Compound  Method  Shortest interatomic distance across the interface [angstrom]
tetragonal Zr₃GeO₈ (001) with a cubic GaP (100) overlayer  ML-r²SCAN+rVV10  1.96
CaF2-type NiSi₂ (111) with a hexagonal GaS (0001) overlayer  ML-r²SCAN+rVV10  3.23